Machine-learning estimates, not calculations

ML-HSE06 gives Ag on Si's site next to Ga on Si's site in silicon (remark: shallow levels aren't counted) a charge transition level (0/-1) below the conduction band minimum of 0.48 eV.

ML-HSE06 gives the Ga_Hf-Sc_Hf complex in HfZrO4 [Pc] (an ordered alloy) (remark: shallow levels aren't counted) a transition level below conduction band (+1/0) of 4.97 eV.

ML-predicted HSE06 gives a vacancy of C next to interstitial Na in 4H-SiC (remark: shallow levels aren't counted) a +3/+2 thermodynamic level below the CBM of 2.29 eV.

estimated HSE06 gives a Ba atom occupying a Si site next to P in place of one Si atom in Si2N2O [Cmc21] (remark: shallow levels aren't counted) a E_C − ε(-1/-3) of 0.85 eV.

surrogate HSE06 gives the Mo_Ga-Na_i complex in β-Ga2O3 [C2/m] (remark: shallow levels aren't counted) a +3/+2 level below the conduction band minimum of 2.48 eV.

ML-HSE06 gives a nearest-neighbor pair of Y on the Al site and Be in place of one Al atom in α-Al2O3 (remark: shallow levels aren't counted) a transition level below conduction band (0/-1) of 6.69 eV.

ML-predicted HSE06 predicts that a missing In atom paired with an O interstitial in bixbyite In2O3 (remark: shallow levels aren't counted) has a ε(+1/0) measured down from the conduction band edge of 1.08 eV.

estimated HSE06 gives Al at a Hf site next to a B_Hf substitution in polar orthorhombic HfO2 (remark: shallow levels aren't counted) a distance of the 0/-2 level below the conduction band of 4.55 eV.

ML-estimated HSE06 gives substitutional calcium on the zirconium sublattice next to a nitrogen interstitial in zircon (ZrSiO4) (remark: shallow levels aren't counted) a CBM-referenced depth of ε(-1/-2) of 2.87 eV.

surrogate HSE06 predicts that Al on the B site next to a Ta atom occupying a B site in zinc-blende BN (remark: shallow levels aren't counted) has a E_C − ε(+2/+1) of 2.6 eV.

ML-predicted HSE06 predicts that Hf substituting for Si paired with S on the O site in α-quartz SiO2 (remark: shallow levels aren't counted) has a distance of the +2/+1 level below the conduction band of 6.55 eV.

ML-estimated HSE06 predicts that Nb at a site normally held by Zr next to one Be atom in an interstitial position in baddeleyite (ZrO2) (remark: shallow levels aren't counted) has a transition level below conduction band (+2/+1) of 1.52 eV.